Q: What does ML-r2SCAN meta-GGA give for Mo2C on AlAs(001)?
A: The interfacial energy σ is 1.82 J/m².